Compound  Method  Remark  Result
non-crystalline Ga0.44Al0.29Ta0.27O1.77  ML-HSE06  a learned potential made the glass  estimated band gap including tail states 4.8 eV
non-crystalline Si0.66Y0.19Ti0.15O1.905  ML-r2SCAN  a learned potential made the glass  estimated band gap including tail states 3.4 eV
non-crystalline Ga0.81Sr0.14Ti0.05O1.455  ML-HSE06  a learned potential made the glass  estimated band gap including tail states 4.3 eV
amorphous Ge31Si14Se40S15  ML-r2SCAN+D3  a learned potential made the glass  estimated Eg excluding tail states 1.8 eV
amorphous Si65Al25Sr10 oxide  ML-HSE06  a learned potential made the glass  estimated band gap including tail states 5.7 eV
non-crystalline P38S62  ML-HSE06  a learned potential made the glass  estimated Eg excluding tail states 3.1 eV
amorphous Si97Sc3 oxide  ML-r2SCAN  a learned potential made the glass  estimated band gap including tail states 5.2 eV
non-crystalline Al0.59Mg0.28Ge0.1Ti0.03O1.425  ML-HSE06  a learned potential made the glass  estimated band gap including tail states 4.8 eV
amorphous Si73Sc19Ti8 oxynitride with 7% N  ML-r2SCAN  a learned potential made the glass  estimated band gap including tail states 3.0 eV
non-crystalline Sc0.4Ta0.31Ti0.29O1.955  ML-HSE06  a learned potential made the glass  estimated band gap including tail states 4.4 eV
non-crystalline Si0.53Sc0.24Ta0.23O1.995  ML-HSE06  a learned potential made the glass  estimated band gap including tail states 5.2 eV
non-crystalline Se22Si67Te11  ML-HSE06  a learned potential made the glass  estimated Eg excluding tail states 1.9 eV
non-crystalline Si0.52La0.48OxNy (N/(N+O) = 0.13)  ML-HSE06  a learned potential made the glass  estimated band gap including tail states 4.8 eV
non-crystalline Y0.55Si0.36Mg0.09OxNy (N/(N+O) = 0.23)  ML-r2SCAN  a learned potential made the glass  estimated band gap including tail states 3.4 eV
non-crystalline Al11Ge9Se80  ML-r2SCAN+D3  a learned potential made the glass  estimated Eg excluding tail states 1.6 eV
amorphous Si27Te66S7  ML-r2SCAN+D3  a learned potential made the glass  estimated Eg excluding tail states 1.3 eV
non-crystalline Si0.48Ta0.38Ti0.14OxNy (N/(N+O) = 0.29)  ML-HSE06  a learned potential made the glass  estimated band gap including tail states 3.2 eV
non-crystalline Al0.67Ga0.33OxNy (N/(N+O) = 0.14)  ML-HSE06  a learned potential made the glass  estimated band gap including tail states 3.9 eV
amorphous Si75Y25 oxynitride with 34% N  ML-r2SCAN  a learned potential made the glass  estimated band gap including tail states 3.6 eV
non-crystalline GeOxNy (N/(N+O) = 0.36)  ML-HSE06  a learned potential made the glass  estimated band gap including tail states 3.3 eV
non-crystalline Ga9Ge22S61Se8  ML-HSE06  a learned potential made the glass  estimated Eg excluding tail states 2.8 eV
non-crystalline Y0.4Al0.37Si0.16Ta0.07O1.65  ML-HSE06  a learned potential made the glass  estimated band gap including tail states 5.4 eV
amorphous Ge13Ga29S58  ML-HSE06  a learned potential made the glass  estimated Eg excluding tail states 2.9 eV
non-crystalline Ge32Se10Te58  ML-HSE06  a learned potential made the glass  estimated Eg excluding tail states 1.3 eV
non-crystalline Ga21Se34Si27Te18  ML-HSE06  a learned potential made the glass  estimated Eg excluding tail states 2.1 eV
amorphous Ni oxynitride with 27% N  ML-HSE06  a learned potential made the glass  estimated band gap including tail states 3.1 eV
non-crystalline Si0.67Sc0.21Y0.12O1.835  ML-r2SCAN  a learned potential made the glass  estimated band gap including tail states 4.5 eV
amorphous Sb40La38Al22 oxide  ML-HSE06  a learned potential made the glass  estimated band gap including tail states 4.5 eV
non-crystalline Si0.44La0.43Al0.08Sc0.05O1.72  ML-r2SCAN  a learned potential made the glass  estimated band gap including tail states 4.5 eV
non-crystalline Si0.55La0.36Sc0.09O1.775  ML-HSE06  a learned potential made the glass  estimated band gap including tail states 5.8 eV
amorphous U9Se8S83  ML-HSE06  a learned potential made the glass  estimated Eg excluding tail states 2.6 eV
amorphous Al72Sc28 oxide  ML-HSE06  a learned potential made the glass  estimated band gap including tail states 5.3 eV